Surrogate-model predictions

formula  system  theory  remark  transition level for +2/+1 relative to the VBM [eV]
baddeleyite-type HfO2  nearest-neighbor pair of Sn on the Hf site and Fe replacing a Hf atom  surrogate HSE06  shallow levels aren't counted  0.06